Q: What does ML-r²SCAN+rVV10 give for a-B45C22N33 (2.961 g/cm3) (remark: a learned potential made the glass)?
A: The formation energy is -0.38 eV/atom.

Task: estimate the ML-r2SCAN result for a (110)-oriented surface of tetragonal LaAl5 [#139].
Answer: work function 3.85 eV

Q: What does ML-r2SCAN give for amorphous Fe81B14Ta5 (remark: a learned potential made the glass)?
A: The density is 8.21 g/cm³.

Task: estimate the ML-r2SCAN result for cubic CrNi3GeRu2 [#215].
Answer: bulk modulus 220 GPa

Q: What does ML-r2SCAN give for a neutral vacant La site (VLa) in tetragonal YLa5Al2 [#139] (La-rich)?
A: The formation energy is 1.09 eV.

Task: estimate the ML-r2SCAN result for orthorhombic ordered Ba0.75Sr0.25LiSb [#18].
Answer: bulk modulus 31.0 GPa

Q: What does ML-r²SCAN0 give for orthorhombic Y2P4O13 [#20]?
A: The electronic permittivity is 2.45.

Task: estimate the ML-r2SCAN result for orthorhombic MgAl3As3Te [#26].
Answer: mean linear thermal expansion at 300 K 5.1 ppm/K